ML estimates for known or invented materials (not simulated directly)

At the ML-r²SCAN level, orthorhombic SrLaGa2Ag4 (space group Pnma) shows a wavelength at the reflectance minimum of 516 nm.

At the ML-r²SCAN level, tetragonal La8Mg2ZnGaAg2Pd2 (space group I4mm) shows a wavelength at the reflectance minimum of 551 nm.